- a-InGeTeSe (atomic ratio In:Ge:Te:Se = 64:13:3:20): ML-r2SCAN with HSE06's shift (remark: a learned potential made the glass; this method failed a lab check) estimated Tauc gap 0.30 eV
- a-Si27.7Na11.3O61: ML-r2SCAN with HSE06's shift (remark: a learned potential made the glass; this method failed a lab check) estimated Tauc gap 6.11 eV
- amorphous Bi41Zr37Ti22 oxide: ML-r2SCAN with HSE06's shift (remark: a learned potential made the glass; this method failed a lab check) estimated Tauc gap 3.70 eV
- a-Mg35.3Al11.8O52.9: ML-r2SCAN with HSE06's shift (remark: a learned potential made the glass; this method failed a lab check) estimated Tauc gap 4.45 eV
- a-GeSe (atomic ratio Ge:Se = 56:44): ML-r2SCAN with HSE06's shift (remark: a learned potential made the glass; this method failed a lab check) estimated Tauc gap 0.64 eV
- amorphous P54B22Ti16Al8 oxide: ML-r2SCAN with HSE06's shift (remark: a learned potential made the glass; this method failed a lab check) estimated Tauc gap 4.34 eV
- a-Al24.1La12.6Ti2.8O60.6: ML-r2SCAN with HSE06's shift (remark: a learned potential made the glass; this method failed a lab check) estimated Tauc gap 4.78 eV
- amorphous C oxynitride with 50% N: ML-r2SCAN with HSE06's shift (remark: a learned potential made the glass; this method failed a lab check) estimated Tauc gap 3.58 eV
- a-Sn17Zn7.8In6.3Hf5.9O63: ML-r2SCAN with HSE06's shift (remark: a learned potential made the glass; this method failed a lab check) estimated Tauc gap 2.69 eV
- a-Te29.9Al4.1O66: ML-r2SCAN with HSE06's shift (remark: a learned potential made the glass; this method failed a lab check) estimated Tauc gap 3.62 eV
- a-Hf21Ti12.3O66.7: ML-r2SCAN with HSE06's shift (remark: a learned potential made the glass; this method failed a lab check) estimated Tauc gap 4.25 eV
- a-Hf13.9Zr12.8Y8O65.3: ML-r2SCAN with HSE06's shift (remark: a learned potential made the glass; this method failed a lab check) estimated Tauc gap 5.27 eV